Machine-learning estimates for materials that may not exist (not first-principles results)

With ML-r2SCAN+U, we obtain for Ni₂Au(BAu₃) (Pnma) an elastic modulus c44 of 36 GPa.
Calculations on InPdSi (Pnma) with ML-r2SCAN meta-GGA yield an elastic modulus c44 of 39 GPa.
Calculations on N₁₆H₈O₈Sb (C2/c) with ML-r2SCAN+rVV10 yield an elastic modulus c44 of 12 GPa.
With ML-r2SCAN+rVV10, we obtain for Hf₃MnPt₄Se₁₆ (Cm) an elastic modulus c44 of 25 GPa.
Calculations on Co₅SrMg₆ (Immm) with ML-r2SCAN meta-GGA yield an elastic modulus c44 of 36 GPa.
With ML-r2SCAN meta-GGA, we obtain for SrNiPHg (P4/nmm) an elastic modulus c44 of 16 GPa.
Calculations on Ta₃AlB (Cmcm) with ML-r2SCAN meta-GGA yield an elastic modulus c44 of 131 GPa.
Calculations on Y12Fe2Ni10Sn5 (Pm) with ML-r2SCAN meta-GGA yield an elastic modulus c44 of 44 GPa.
With ML-r2SCAN meta-GGA, we obtain for Y2Pt4AlSi3 (P-4m2) an elastic modulus c44 of 68 GPa.
Calculations on CaAg₂SnF₈ (P2/m) with ML-r2SCAN meta-GGA yield an elastic modulus c44 of 15 GPa.
With ML-r2SCAN meta-GGA, we obtain for IrRh₂Re₄ (R3̄m) an elastic modulus c44 of 201 GPa.
With ML-r2SCAN meta-GGA, we obtain for LaPS (P-3m1) an elastic modulus c44 of 28 GPa.
With ML-r2SCAN meta-GGA, we obtain for YSc₃Pt₄ (P4/mmm) an elastic modulus c44 of 43 GPa.
Calculations on BaCo2C2 (P63) with ML-r2SCAN meta-GGA yield an elastic modulus c44 of 39 GPa.
Calculations on La2Gd3Rh2 (C2/m) with ML-r2SCAN meta-GGA yield an elastic modulus c44 of 24 GPa.
Calculations on Sn₂Cu₃Zn₃ (Pmmm) with ML-r2SCAN meta-GGA yield an elastic modulus c44 of 28 GPa.
With ML-r2SCAN meta-GGA, we obtain for RbNd₂OsO₆ (P2₁/c) an elastic modulus c44 of 48 GPa.
With ML-r2SCAN meta-GGA, we obtain for Ca₃BiRu₄Se₁₄ (C2) an elastic modulus c44 of 24 GPa.
With ML-r2SCAN+U, we obtain for La₂MnPtO₆ (P2₁/c) an elastic modulus c44 of 71 GPa.
With ML-r2SCAN meta-GGA, we obtain for Mn₄V₂In₂C₃ (R3̄m) an elastic modulus c44 of 72 GPa.
With ML-r2SCAN meta-GGA, we obtain for ScMnRh₄Zn₂ (P4/mmm) an elastic modulus c44 of 100 GPa.
With ML-r2SCAN meta-GGA, we obtain for ZrNb₅Si (P4/mmm) an elastic modulus c44 of 53 GPa.
Calculations on Ta₄GeC₂As (P6̄m2) with ML-r2SCAN meta-GGA yield an elastic modulus c44 of 180 GPa.
Calculations on KRa₂Ni₃O₆ (C2/m) with ML-r2SCAN+U yield an elastic modulus c44 of 23 GPa.
With ML-r2SCAN meta-GGA, we obtain for Sc2Ge3Ga2 (C2/m) an elastic modulus c44 of 45 GPa.
With ML-r2SCAN meta-GGA, we obtain for La₈Zn₂Ga (C2/m) an elastic modulus c44 of 19 GPa.
Calculations on Hf₆Lu₁₆Si₇ (Fm3̄m) with ML-r2SCAN meta-GGA yield an elastic modulus c44 of 56 GPa.
Calculations on H₄C₈Br₆N₈O₅ (P2₁/m) with ML-r2SCAN+rVV10 yield an elastic modulus c44 of 9 GPa.
With ML-r2SCAN meta-GGA, we obtain for RbNa₃TiO₄ (P1̄) an elastic modulus c44 of 24 GPa.
With ML-r2SCAN meta-GGA, we obtain for Ca2Mg3Ga12Rh4Au (Amm2) an elastic modulus c44 of 39 GPa.
Calculations on Pt₂Al₃ (I4/mmm) with ML-r2SCAN meta-GGA yield an elastic modulus c44 of 76 GPa.
With ML-r2SCAN meta-GGA, we obtain for U₃In₃Ni₃Se₉S₄ (Pnma) an elastic modulus c44 of 29 GPa.